These calculated values have been blurred a little, so none is exact

approximate DFT-HSE06 run on cubic gallium antimonide, tellurium–tellurium complex (Te_Sb–Te_Sb) finished: binding energy (positive if they attract) (Te_Sb(+1) + Te_Sb(+1) → Te_Sb–Te_Sb(+2)) = -0.06 eV
approximate DFT-r2SCAN run on bulk 2H-tungsten disulfide, interstitial palladium (Pd_i) diffusion, net charge 0 finished: migration barrier (within the (0 0 1) plane) = 0.48 eV